Machine-learning estimates, not calculations

Formula	Method	W_sep [J m-2]
cubic PdGa(100)/hexagonal V2GaC(0001) interface	ML-estimated r2SCAN+rVV10	3.85